# Values estimated by a neural network for possibly hypothetical materials

ML-r2SCAN run on AlO3Tm (Pnma) finished: elastic constant (C66) = 159.2 GPa
ML-r2SCAN+rVV10 and r2SCAN run on Al2Ga2O4SSe (I41md) finished: elastic constant (C66) = 45.5 GPa
ML-r2SCAN+U run on AlMoO5Sr2 (Ima2) finished: elastic constant (C66) = 62.1 GPa
ML-r2SCAN run on CuMg2SiP (I4mm) finished: elastic constant (C66) = 36.6 GPa